| Formula | Functional | Remark | Material density [g/cm3] |
|---|---|---|---|
| amorphous Sb20Si19Se61 | ML-r2SCAN+rVV10 | a learned potential made the glass | 4.15 |
| amorphous Al82Ca10P8 oxynitride with 35% N | ML-r2SCAN+rVV10 | a learned potential made the glass | 3.05 |
| amorphous (Nb₂O₅)₀.₃₀₇(TeO₂)₀.₄₇₁(La₂O₃)₀.₁₂₁(HfO₂)₀.₁ | ML-r2SCAN+rVV10 | a learned potential made the glass | 5.44 |
| amorphous (ZnO)₀.₇₂(Ga₂O₃)₀.₁₁₆(In₂O₃)₀.₁₀₄(SnO₂)₀.₀₆₁ | ML-r2SCAN+rVV10 | a learned potential made the glass | 5.84 |
| amorphous (TeO₂)₀.₄₉₂(SiO₂)₀.₄₁₅(La₂O₃)₀.₀₉₃ | ML-r2SCAN+rVV10 | a learned potential made the glass | 4.61 |
| amorphous Zr₂₅Te₂₄S₅₁ | ML-r2SCAN+rVV10 | a learned potential made the glass | 4.35 |
| amorphous Al₇₈Zr₆P₁₆ | ML-r2SCAN | a learned potential made the glass | 3.50 |
| amorphous (In₂O₃)₀.₃₁₆(SnO₂)₀.₃₈₂(ZrO₂)₀.₃₀₃ | ML-r2SCAN+rVV10 | a learned potential made the glass | 6.42 |
| amorphous Zr₅₅W₄₅ | ML-r2SCAN | a learned potential made the glass | 11.09 |
| amorphous (SnO₂)₀.₆₅₂(GeO₂)₀.₂₇₈(In₂O₃)₀.₀₇ | ML-r2SCAN+rVV10 | a learned potential made the glass | 6.08 |
| amorphous Bi₆₆Ga₁₂Si₂₂ | ML-r2SCAN+rVV10 | a learned potential made the glass | 6.83 |
| amorphous (ZrO₂)₀.₆₅₅(Al₂O₃)₀.₁₄₉(ZnO)₀.₁₉₅ | ML-r2SCAN+rVV10 | a learned potential made the glass | 5.00 |